The following values are all machine-learning estimates of the named functional's results, rather than calculations or measurements. Some random noise has been added.

For interstitial Li at the interface between NbGe2 and Si(001) (remark: an idealized interface), we find the ML-predicted DFT (r2SCAN) energy of segregation (dopant at the optimal interface site minus dopant in the semiconductor) to be about -0.7 eV.
Within ML-predicted hybrid DFT (HSE06), the binding energy for neutral defects (> 0 is attractive) for S on Ge's site next to interstitial W in zinc-blende SiGe (F-43m, an ordered alloy) comes to 1.3 eV.
Applied to an overlayer of Ti(0001) on rhombohedral trifluoride-structured AlF3(10-10) with 0.50 ML of H at the buried interface (remark: this method failed a lab check: a work of adhesion's change between two substrates), ML-predicted r2SCAN+rVV10 gives the work of separation (relaxed separated slabs minus the joined interface, per unit area, with the impurity on its preferred side) as 1.4 J/m2.
We consider an extra O atom between lattice sites at the Si(111) face beneath a layer of Ti5Sn3 (remark: an idealized interface), for which the ML-predicted DFT (r2SCAN) segregation energy per atom (most stable interface position minus a position inside the semiconductor) is -0.5 eV.
The predicted pairing energy (neutral pair from neutral constituents, energy cost of separating the pair) for the Cu(i)-Na(i) complex in cubic BAs, using ML-predicted hybrid DFT (HSE06), is about 1.2 eV.
For an interface between TiC and Si(111) containing one Li atom in an interstitial position (remark: an idealized interface), the interface segregation energy (referenced to the dopant inside the semiconductor, negative if the best interface site attracts it) expected from ML-predicted DFT (r2SCAN) is about -0.5 eV.
The predicted E$_b$ for neutral pair from neutral constituents (energy cost of separating the pair) for the Sb-Si pair (SbCe–SiO) in fluorite cerium dioxide, using ML-predicted hybrid DFT (HSE06), is 3.10 eV.
ML-predicted hybrid DFT (HSE06) puts the binding energy for neutral pair from neutral constituents (energy released on pairing) for a vacancy of Ge next to interstitial Fe in zinc-blende SiGe (F-43m, an ordered alloy) at about 3.3 eV.
Here the incremental interstitial binding energy for interstitial S attached to a vacancy decorated with four Ga on adjacent substitutional sites in elemental silicon-I (remark: all defects neutral) is given by ML-predicted hybrid DFT (HSE06) as 6.0 eV.
The ML-predicted hybrid DFT (HSE06) result for the Eb (isolated defects minus complex) for neutral pair from neutral constituents of a chromium substitutional neighboring a nitrogen interstitial defect (Cr(Ge)–N(i)) in Ge is 2.78 eV.
The work of separation (relaxed, with the impurity staying on whichever surface gives the lower energy) that ML-predicted DFT (r2SCAN) assigns to the Au(111)/TiSi2(111) (C49 type) interface after the addition of 1.00 ML of S (remark: not checked against measurements) is 0.6 J/m2.
